Estimated by a model fitted to DFT

| crystal | theory | remark | W_sep [J/m^2] |
|---|---|---|---|
| MoGe₂(001)/Ru(0001) | ML-estimated r2SCAN+rVV10 | - | 4.2 |
| Cu(111)/TlSbTe₂(112̄0) | ML-estimated r2SCAN+rVV10 | this method failed a lab check: work of separation | 1.2 |
| rhombohedral LaAlO₃(101̄4)/NbRuSb(110) | ML-estimated r2SCAN+rVV10 | - | 1.4 |
| Nb₃Te(100)/GaP(100) | ML-estimated r2SCAN+rVV10 | this method failed a lab check: work of separation | 3 |
| Fe(111)/Mo₃Te₄(011̄2) | ML-estimated r2SCAN+rVV10 | - | 1.9 |
| TaO₂(100)/TiSi(110) | ML-estimated r2SCAN+rVV10 | - | 1.7 |
| ScPt₃(100)/In(101) | ML-estimated r2SCAN+rVV10 | - | 3.3 |
| Mo(110)/YNiBi(110) | ML-estimated r2SCAN+rVV10 | this method failed a lab check: work of separation | 3.2 |
| ThP(100)/CuSe₂(101) | ML-estimated r2SCAN+rVV10 | - | 1.8 |
| Bi(0001) on Si-ended Mo3Si(110) (A15 structure) | ML-estimated r2SCAN+rVV10 | this method has passed no lab check, and failed one on pairs that react | 1 |
| I4/mmm Ba2ZrS4(001) on Fm-3m KI(100) | ML-estimated r2SCAN+rVV10 | - | 0.5 |
| F-43m CuI(100) on Pm-3m BaSnO3(110) | ML-estimated r2SCAN+rVV10 | - | 0.7 |
| TiAl(110)/PbCl₂(100) | ML-estimated r2SCAN+rVV10 | this method failed a lab check: work of separation | 1.1 |
| HoMg(110)/FePt(100) | ML-estimated r2SCAN+rVV10 | - | 4.1 |
| TaO₂(100)/FeNi(100) | ML-estimated r2SCAN+rVV10 | - | 2 |
| Zn₂SiO₄(112̄0)/Ge₂As₂Te₅(0001) | ML-estimated r2SCAN+rVV10 | - | 0.5 |
| Pm-3m TmAu(110) on Pca21 ZrO2(110) | ML-estimated r2SCAN+rVV10 | this method failed a lab check: work of separation | 2.5 |
| NbB(001)/MnPd(101) | ML-estimated r2SCAN+rVV10 | - | 3.7 |
| Ti₂O(0001)/Cr₂O₃(0001) | ML-estimated r2SCAN+rVV10 | this method failed a lab check: work of separation | 4.1 |
| Cu₃VSe₄(100)/Cu₂CdSnS₄(001) | ML-estimated r2SCAN+rVV10 | - | 0.9 |
| ZrB₂(0001)/CuAl₂(110) | ML-estimated r2SCAN+rVV10 | - | 3.7 |
| P6/mmm NbAu2(11-20) on Fm-3m Li2Te(111) | ML-estimated r2SCAN+rVV10 | this method failed a lab check: work of separation | 1.1 |
| polar orthorhombic hafnia-structured ZrO₂(210) with an Y(0001) overlayer | ML-estimated r2SCAN+rVV10 | this method failed a lab check: a work of adhesion's change between two substrates | 2.3 |
| SnO₂(110)/Na₂HgO₂(001) | ML-estimated r2SCAN+rVV10 | - | 0.6 |